Estimates for ideal, clean interfaces

At the ML-predicted r2SCAN+rVV10 level, P63/mmc NiSb(0001) on Pnma BaCl2(001) (remark: this method failed a lab check: work of separation) shows a work of separation of 0.9 J/m².

At the ML-predicted r2SCAN+rVV10 level, F-43m CdTe(110) on Pm-3m KHgF3(110) shows a work of separation of 0.8 J/m².

At the ML-predicted r2SCAN+rVV10 level, P4/mmm Sr2Nb5O9(001) on Fm-3m TiC(100) shows a work of separation of 2.7 J/m².

At the ML-predicted r2SCAN+rVV10 level, I4/mmm Dy2O2Te(103) on Cmc21 Sr2Nb2O7(010) shows a work of separation of 0.8 J/m².

According to ML-predicted r2SCAN+rVV10, Sr₃Ti₂O₇(001) deposited on Cu₂CdSnTe₄(103) has a work of separation of 0.4 J/m².

At the ML-predicted r2SCAN+rVV10 level, P63/mcm Hf5Ge3(0001) on F-43m GaAs(111)A (remark: this method failed a lab check: work of separation) shows a work of separation of 2.7 J/m².

According to ML-predicted r2SCAN+rVV10, Li(100) deposited on Cu(100) has a work of separation of 2.1 J/m².

According to ML-predicted r2SCAN+rVV10, Pm-3m NbIr3(100) on Cmcm Pd3Te2(010) has a work of separation of 3.7 J/m².

At the ML-predicted r2SCAN+rVV10 level, Pt₂B(0001) deposited on CoGa(110) shows a work of separation of 3.4 J/m².

According to ML-predicted r2SCAN+rVV10, Pd₂Si(101̄1) with a Pd(111) overlayer (remark: this method has passed no lab check, and failed one on pairs that react) has a work of separation of 3.3 J/m².

At the ML-predicted r2SCAN+rVV10 level, LiTaO₃(101̄0) with a CuAu(101) overlayer (remark: this method failed a lab check: a work of adhesion's change between two substrates) shows a work of separation of 0.8 J/m².

According to ML-predicted r2SCAN+rVV10, AuSn₄(001) deposited on PtAl(100) has a work of separation of 1.6 J/m².

At the ML-predicted r2SCAN+rVV10 level, Pnma ZrGe(001) on I4/mcm CuAl2(101) shows a work of separation of 2.1 J/m².

According to ML-predicted r2SCAN+rVV10, I4/mmm Pt2Si(100) on Pmn21 AgCd2GaS4(100) (remark: this method failed a lab check: work of separation) has a work of separation of 1.3 J/m².

According to ML-predicted r2SCAN+rVV10, ZrB₂(101̄1) deposited on LaZn(111) has a work of separation of 2.9 J/m².

According to ML-predicted r2SCAN+rVV10, ScAl₃(100) deposited on Tc(0001) has a work of separation of 4.1 J/m².

According to ML-predicted r2SCAN+rVV10, Pnma TiB(001) on F-43m CuI(110) (remark: this method failed a lab check: work of separation) has a work of separation of 1.7 J/m².

At the ML-predicted r2SCAN+rVV10 level, InSbS₃(001) deposited on trigonal GeO₂(101̄1) shows a work of separation of 0.4 J/m².

At the ML-predicted r2SCAN+rVV10 level, MoB₂(101̄4) deposited on LaRu₂(100) shows a work of separation of 3.6 J/m².

At the ML-predicted r2SCAN+rVV10 level, corundum-structured In₂O₃(0001) with an Au(111) overlayer (remark: this method failed a lab check: a work of adhesion's change between two substrates) shows a work of separation of 1.2 J/m².

According to ML-predicted r2SCAN+rVV10, PrH₂(110) deposited on MgAl₂O₄(110) (remark: this method failed a lab check: work of separation) has a work of separation of 1.4 J/m².

At the ML-predicted r2SCAN+rVV10 level, NiSb(101̄0) deposited on CaAg(010) shows a work of separation of 1.8 J/m².

At the ML-predicted r2SCAN+rVV10 level, R-3m NaInSe2(01-12) on P63mc CdS(11-20) shows a work of separation of 0.4 J/m².

According to ML-predicted r2SCAN+rVV10, IrGe(001) deposited on MoO₃(100) (remark: this method failed a lab check: work of separation) has a work of separation of 0.8 J/m².